Estimates for ideal, clean interfaces

Pm-3m NdCd(110) on Pm-3m VRh3(100); surrogate r²SCAN+rVV10; W_sep 3.6 J m⁻²
Ti6O(0001) (P-31c)/Ga(100) (Cmce) interface; surrogate r²SCAN+rVV10; W_sep 3.4 J m⁻²
Cu(110) (Fm-3m)/V3Ge(100) (Pm-3n) interface; surrogate r²SCAN+rVV10; W_sep 3.6 J m⁻²
K3OI(100) (Pm-3m)/Ca3Ti2O7(100) (Cmc21) interface; surrogate r²SCAN+rVV10; W_sep 1.1 J m⁻²
Pt2Si(112) (I4/mmm)/CrB(111) (Cmcm) interface; surrogate r²SCAN+rVV10; W_sep 3.2 J m⁻²
Au(110) (Fm-3m)/ZrN(100) (Fm-3m) interface; surrogate r²SCAN+rVV10; W_sep 2.2 J m⁻²
Sc5Si3(10-10) (P63/mcm)/Co2FeAl(100) (Fm-3m) interface; surrogate r²SCAN+rVV10; W_sep 4.2 J m⁻²
NbGa3(001) (I4/mmm)/ScSb(100) (Fm-3m) interface; surrogate r²SCAN+rVV10; W_sep 1.6 J m⁻²
LiTl(110) (Pm-3m)/Sb2Te3(0001) (R-3m) interface; surrogate r²SCAN+rVV10 (remark: this method failed a lab check: work of separation); W_sep 0.7 J m⁻²
Ba4As2O(110) (I4/mmm)/GeSb2Te4(0001) (R-3m) interface; surrogate r²SCAN+rVV10; W_sep 0.4 J m⁻²
PdHg(101) (P4/mmm)/BaAgSb(10-10) (P63/mmc) interface; surrogate r²SCAN+rVV10 (remark: this method failed a lab check: work of separation); W_sep 1.1 J m⁻²
MgF2(100) (P42/mnm)/PbSb2O6(10-11) (P-31m) interface; surrogate r²SCAN+rVV10; W_sep 0.7 J m⁻²
PdCoO2(01-12) (R-3m)/WSi2(101) (I4/mmm) interface; surrogate r²SCAN+rVV10; W_sep 2.5 J m⁻²